Surrogate-model predictions

Q: What does ML-estimated r2SCAN+rVV10 give for cubic Ca3SnO(110) on rock-salt lithium iodide (110)?
A: The work per unit area to separate the interface into two free surfaces is 0.61 J m-2.

Q: What does ML-estimated r2SCAN+rVV10 give for Pnma ZrGe(110) on F-43m SiGe(110) (remark: this method failed a lab check: work of separation)?
A: The work per unit area to separate the interface into two free surfaces is 2.12 J m-2.

Task: estimate the ML-estimated r2SCAN+rVV10 result for α-MoGe2(001) on orthorhombic dimolybdenum carbide (101).
Answer: work per unit area to separate the interface into two free surfaces 4.28 J m-2

Q: What does ML-estimated r2SCAN+rVV10 give for P21/m ZrSe3(001) on I-42d ZnGeAs2(100)?
A: The work per unit area to separate the interface into two free surfaces is 0.21 J m-2.

Task: estimate the ML-estimated r2SCAN+rVV10 result for F-43m TmNiSb(110) on F-43m HoNiSb(110).
Answer: work per unit area to separate the interface into two free surfaces 2.86 J m-2

Q: What does ML-estimated r2SCAN+rVV10 give for lead(111)/Mo-terminated molybdenum diboride (0001) (remark: this method has passed no lab check, and failed one on pairs that react)?
A: The reversible work per unit area to separate the interface into two free surfaces is 2.52 J m-2.

Task: estimate the ML-estimated r2SCAN+rVV10 result for orthorhombic palladium monosilicide (111) on α-Ga(111).
Answer: work per unit area to separate the interface into two free surfaces 2.07 J m-2

Task: estimate the ML-estimated r2SCAN+rVV10 result for Pnma HfSi(110) on P63/mmc Re(10-11).
Answer: work per unit area to separate the interface into two free surfaces 4.46 J m-2

Q: What does ML-estimated r2SCAN+rVV10 give for rock-salt thulium nitride (100) on orthorhombic iron diphosphide (010)?
A: The work per unit area to separate the interface into two free surfaces is 1.31 J m-2.

Q: What does ML-estimated r2SCAN+rVV10 give for CuAu(101)/magnesium tungstate (−111) (remark: this method failed a lab check: a work of adhesion's change between two substrates)?
A: The reversible work per unit area to separate the interface into two free surfaces is 0.6 J m-2.

Q: What does ML-estimated r2SCAN+rVV10 give for fcc palladium(100) on orthorhombic zinc monoantimonide (100) (remark: this method failed a lab check: work of separation)?
A: The work per unit area to separate the interface into two free surfaces is 2.92 J m-2.

Task: estimate the ML-estimated r2SCAN+rVV10 result for hexagonal zirconium diboride (0001) on α-B6O(0001) (remark: this method failed a lab check: work of separation).
Answer: work per unit area to separate the interface into two free surfaces 5.03 J m-2